Surrogate-model predictions

We ran surrogate HSE06 on the B_C-Ge_C pair in 3C-SiC and found that its energy gain upon B_C(0) + Ge_C(+1) → B_C–Ge_C(+1) is 1.1 eV.
We ran ML-HSE06 on a Cl atom occupying an O site beside Be substituting for Zr in monoclinic ZrO2 and found that its binding energy at E_F = the host's own trapped hole's level is 1.64 eV.